W (110) [Pm-3n]/tetragonal Mg₂NF (001), coincidence cell 2; ML-r2SCAN+rVV10 with HSE06 band edges (remark: this method failed a lab check); electron barrier 1.16 eV